Estimated by a model fitted to DFT

1. CuZn(110) on TiAl-ended Ti3AlN(001) (antiperovskite structure): ML-r2SCAN+rVV10 (remark: this method has passed no lab check, and failed one on pairs that react) work of separation 2.79 J/m²
2. Tl(0001)/Re(101̄0) interface: ML-r2SCAN+rVV10 work of separation 2.25 J/m²
3. Cr(110) on Al-terminated γ-LiAlO2-type LiAlO₂(101): ML-r2SCAN+rVV10 (remark: this method failed a lab check: a work of adhesion's change between two substrates) work of separation 1.91 J/m²
4. Y₄C₅(010)/KLaS₂(0001) interface: ML-r2SCAN+rVV10 (remark: this method failed a lab check: work of separation) work of separation 0.55 J/m²
5. Ni(111) on Mo-ended Mo3Si(110) (A15 structure): ML-r2SCAN+rVV10 (remark: this method has passed no lab check, and failed one on pairs that react) work of separation 4.48 J/m²
6. P4/mmm TiAl(101) on P-3m1 SrMg2N2(0001): ML-r2SCAN+rVV10 (remark: this method failed a lab check: work of separation) work of separation 1.8 J/m²
7. LaPd₃(111)/In(101) interface: ML-r2SCAN+rVV10 work of separation 2.05 J/m²
8. Ti₃InN(111)/Na₂S(111) interface: ML-r2SCAN+rVV10 (remark: this method failed a lab check: work of separation) work of separation 0.59 J/m²
9. LaCuO₃(101̄4)/YB₁₂(110) interface: ML-r2SCAN+rVV10 work of separation 4.46 J/m²
10. ilmenite-type CaSnO₃(011̄2)/NaBr(110) interface: ML-r2SCAN+rVV10 work of separation 0.58 J/m²
11. I4/mmm MoSi2(101) on F-43m YNiSb(110): ML-r2SCAN+rVV10 (remark: this method failed a lab check: work of separation) work of separation 2.35 J/m²
12. R-3m RbLuSe2(11-20) on R-3m KErS2(0001): ML-r2SCAN+rVV10 work of separation 0.41 J/m²
13. P42/mnm Ti2N(110) on Fm-3m PbTe(100): ML-r2SCAN+rVV10 (remark: this method failed a lab check: work of separation) work of separation 2.19 J/m²
14. Co₂MnSn(111)/KPrS₂(0001) interface: ML-r2SCAN+rVV10 (remark: this method failed a lab check: work of separation) work of separation 0.57 J/m²
15. Co₂MnSi(111)/BAs(111)A interface: ML-r2SCAN+rVV10 (remark: this method failed a lab check: work of separation) work of separation 3.58 J/m²
16. Pnma Ni3B(010) on P4/nmm SrHBr(001): ML-r2SCAN+rVV10 (remark: this method failed a lab check: work of separation) work of separation 0.73 J/m²
17. Nb(100)/WN(101̄0) interface: ML-r2SCAN+rVV10 work of separation 3.83 J/m²
18. Ta₃Al₂C(100)/Sc₃InN(100) interface: ML-r2SCAN+rVV10 work of separation 3.64 J/m²
19. Pnma ZrGe(001) on P63mc GaN(10-10): ML-r2SCAN+rVV10 (remark: this method failed a lab check: work of separation) work of separation 1.82 J/m²
20. BaSiF₆(112̄0)/BaS₃(100) interface: ML-r2SCAN+rVV10 work of separation 0.34 J/m²
21. Sn(110)/CuRhO₂(101̄4) interface: ML-r2SCAN+rVV10 (remark: this method failed a lab check: work of separation) work of separation 2.18 J/m²
22. LuPd(110)/Ar(110) interface: ML-r2SCAN+rVV10 (remark: this method failed a lab check: work of separation) work of separation 0.12 J/m²
23. Y₂C(0001)/YPt₂(110) interface: ML-r2SCAN+rVV10 work of separation 3.13 J/m²
24. Ti₃Al(101̄0)/TaN(112̄0) (P6̄2m) interface: ML-r2SCAN+rVV10 work of separation 4.59 J/m²